Rough figures, taken from calculations and perturbed at random

* baddeleyite (ZrO2), native oxygen interstitial adjacent to niobium replacing zirconium: approximate HSE06 (remark: Nb_Zr–O_i(+1) is lower with its parts further apart) transition level ε(+2/+1) measured from the VBM 0.73 eV
* corundum Al2O3, aluminum-vacancy-assisted migration of aluminum-site calcium, q = -4: approximate r2SCAN (remark: 2 of the search's elastic bands or relaxations gave no result, which could hide a lower path; The guest and the vacancy have formal charges of one sign, so they may repel, and be kept together only by the definition) barrier to migration along the (0 0 1) plane 3.03 eV
* HfSiO4 in #141, hafnium monovacancy adjacent to a silicon-on-hafnium antisite defect: approximate HSE06 transition level ε(-1/-2) measured from the VBM 1.68 eV
* 4H-SiC in P63mc, As on Si's site next to Ge on Si's site: approximate HSE06 binding energy of the complex for As_Si^+1 + Ge_Si^0 → (As_Si-Ge_Si)^+1 (positive = bound) 0.01 eV
* o-HfO2 in #29, magnesium replacing hafnium adjacent to aluminum replacing hafnium: approximate HSE06 (remark: the host may rearrange around Al_Hf–Mg_Hf(-1); the host may rearrange around Mg_Hf(0)) binding energy of the complex for Al_Hf^-1 + Mg_Hf^0 → (Al_Hf-Mg_Hf)^-1 (positive = bound) 1.13 eV
* zincblende GaP in #216, hydrogen in an interstitial position adjacent to a gallium monovacancy: approximate HSE06 (remark: v_Ga can rearrange into a lower defect) binding energy of the complex for V_Ga^-2 + H_i^+1 → (V_Ga-H_i)^-1 (positive = bound) 2.17 eV
* InGaZnO4 in #10, hydrogen in an interstitial position adjacent to a zinc-on-gallium antisite defect, ordered alloy: approximate HSE06 binding energy of the complex for Zn_Ga^0 + H_i^+1 → (Zn_Ga-H_i)^+1 (positive = bound) 0.38 eV
* ordered Hf0.5Zr0.5O2 in #7, fluorine replacing oxygen adjacent to aluminum replacing zirconium, ordered alloy: approximate HSE06 transition level ε(+1/0) measured from the VBM 0.87 eV
* low quartz (SiO2), sulfur replacing oxygen adjacent to aluminum replacing silicon: approximate HSE06 transition level ε(+1/0) measured from the VBM 1.71 eV
* beta-Ga2O3 in C2/m, F on O's site next to In on Ga's site: approximate HSE06 binding energy of the complex for F_O^+1 + In_Ga^0 → (F_O-In_Ga)^+1 (positive = bound) 0.55 eV
* Si-I, fluorine in an interstitial position adjacent to zinc on a lattice site: approximate HSE06 binding energy of the complex for Fermi energy at mid-gap (positive = bound) 1.4 eV
* bixbyite In2O3 in Ia-3, Mg on In's site next to a vacancy of O: approximate HSE06 transition level ε(+2/+1) measured from the VBM 0.05 eV